Machine-learning estimates, not calculations

With estimated hybrid DFT (HSE06), we obtain for chlorine in an interstitial position next to an aluminum substitutional in diamond cubic Si (space group Fd3̄m) an association energy (EF at the CBM, > 0 is attractive) of 0.93 eV. Calculations on diffusion of interstitial iron in GeO₂ (space group P3₁21) (α-quartz, charge state +1) with ML-DFT (r2SCAN) yield a migration barrier of 0.21 eV. With ML-estimated hybrid DFT (HSE06), we obtain for substitutional phosphorus on the gallium site next to antisite gallium on the indium sublattice in CuAu-type In₀.₅Ga₀.₅As (ordered alloy structure) an association energy (neutral defects, > 0 is attractive) of 0.15 eV. With surrogate hybrid DFT (HSE06), we obtain for lithium in an interstitial position next to substitutional nitrogen on the fluorine site in CaF₂ (calcium fluoride) (space group Fm3̄m) an association energy (N_F⁻ + Liᵢ⁺ ⇌ (N_F–Liᵢ)⁰, > 0 is attractive) of 1.03 eV. Calculations on a gallium monovacancy next to substitutional hafnium on the gallium site in wurtzite GaN (space group P6₃mc) with ML-hybrid DFT (HSE06) (remark: shallow levels aren't counted) yield a transition level ε(0/+) measured from the VBM of 0.79 eV. With ML-hybrid DFT (HSE06), we obtain for substitutional fluorine on the oxygen site next to substitutional boron on the hafnium site in monoclinic HfO₂ (space group P2₁/c) an association energy (B_Hf⁰ + F_O⁺ ⇌ (B_Hf–F_O)⁺, > 0 is attractive) of 0.58 eV. With surrogate hybrid DFT (HSE06), we obtain for As on Si's site next to interstitial Mn in 4H-SiC (space group P63mc) an association energy (neutral defects, > 0 is attractive) of 0.59 eV. Calculations on interstitial C next to interstitial Cl in diamond-cubic Ge (space group Fd-3m) with estimated hybrid DFT (HSE06) yield an association energy (neutral defects, > 0 is attractive) of 1.58 eV. With ML-hybrid DFT (HSE06), we obtain for Ti on Zr's site next to Zn on Zr's site in monoclinic ZrO2 (space group P21/c) an association energy (Ti_Zr⁰ + Zn_Zr²⁻ ⇌ (Ti_Zr–Zn_Zr)²⁻, > 0 is attractive) of 0.27 eV. Calculations on a native tellurium interstitial next to substitutional nitrogen on the tellurium site in ZnTe (zinc telluride) (space group F4̄3m) with ML-estimated hybrid DFT (HSE06) (remark: shallow levels aren't counted) yield a transition level ε(-/0) measured down from the CBM of 1.57 eV. Calculations on substitutional lithium on the aluminum site next to substitutional carbon on the oxygen site in sapphire (Al₂O₃) with ML-predicted hybrid DFT (HSE06) yield an association energy (EF at the VBM, > 0 is attractive) of 2.77 eV. With surrogate hybrid DFT (HSE06), we obtain for F on O's site next to Sb on Ga's site in β-Ga2O3 (space group C2/m) an association energy (F_O⁺ + Sb_Ga²⁺ ⇌ (F_O–Sb_Ga)³⁺, > 0 is attractive) of -1.06 eV. Calculations on cobalt in an interstitial position next to substitutional scandium on the copper site in Cu₂O (copper oxide) (space group Pn3̄m) with ML-estimated hybrid DFT (HSE06) (remark: shallow levels aren't counted) yield a transition level ε(+/2+) measured from the VBM of 0.54 eV. With ML-predicted DFT (r2SCAN), we obtain for vacancy-assisted diffusion of substitutional platinum on silver sites in Ag (space group Fm3̄m) (fcc) a migration barrier of 0.89 eV. Calculations on an oxygen monovacancy next to substitutional tin on the silicon site in low quartz (SiO₂) with ML-hybrid DFT (HSE06) (remark: shallow levels aren't counted) yield a transition level ε(2-/-) measured from the VBM of 7.49 eV. Calculations on substitutional yttrium on the boron site next to substitutional oxygen on the nitrogen site in hexagonal BN with ML-hybrid DFT (HSE06) yield an association energy (O_N⁰ + Y_B⁻ ⇌ (O_N–Y_B)⁻, > 0 is attractive) of 3.34 eV. With surrogate hybrid DFT (HSE06), we obtain for substitutional niobium on the indium site next to substitutional germanium on the gallium site in InGaZnO₄ (indium gallium zinc oxide) (space group P2/m) (ordered alloy structure) an association energy (neutral defects, > 0 is attractive) of -0.51 eV. Calculations on substitutional tellurium on the arsenic site next to substitutional fluorine on the arsenic site in zinc-blende GaAs (space group F4̄3m) with ML-hybrid DFT (HSE06) (remark: shallow levels aren't counted) yield a transition level ε(-/+) measured from the VBM of 1.03 eV. With ML-hybrid DFT (HSE06), we obtain for interstitial Li next to interstitial O in cubic Sc2O3 (space group Ia-3) (remark: shallow levels aren't counted) a transition level ε(-/+) measured from the VBM of 1.98 eV. With ML-predicted DFT (r2SCAN), we obtain for diffusion of interstitial chromium in AlN (aluminum nitride) (space group P6₃mc) (wurtzite, charge state +1) a migration barrier of 2.04 eV. With surrogate DFT (r2SCAN), we obtain for diffusion of interstitial bromine in ZnSe (zinc selenide) (space group F4̄3m) (zinc-blende, charge state +1) a migration barrier of 0.68 eV. Calculations on oxygen in an interstitial position next to substitutional selenium on the sulfur site in molybdenite (MoS₂) (space group P6₃/mmc) with surrogate hybrid DFT (HSE06) yield an association energy (Se_S⁰ + Oᵢ⁰ ⇌ (Se_S–Oᵢ)⁰, > 0 is attractive) of -0.07 eV. Calculations on substitutional beryllium on the silicon site next to substitutional arsenic on the silicon site in ZrSiO₄ (space group I4₁/amd) with estimated hybrid DFT (HSE06) (remark: shallow levels aren't counted) yield a transition level ε(3-/-) measured from the VBM of 5.12 eV. With surrogate hybrid DFT (HSE06), we obtain for substitutional tungsten on the germanium site next to substitutional lutetium on the silicon site in zinc-blende Si₀.₅Ge₀.₅ (space group F4̄3m) (ordered alloy structure) (remark: shallow levels aren't counted) an acceptor ionization energy (-/0) of 1.05 eV.